| Formula | Space group | System | Theory | Ionization potential [eV] |
|---|---|---|---|---|
| SrNb2MoO6 | Pca21, no. 29 | (100)-oriented surface | ML-r2SCAN meta-GGA | 2.48 |
| Ra2CdMoO6 | P-4m2, no. 115 | (112)-oriented surface | ML-r2SCAN meta-GGA | 5.52 |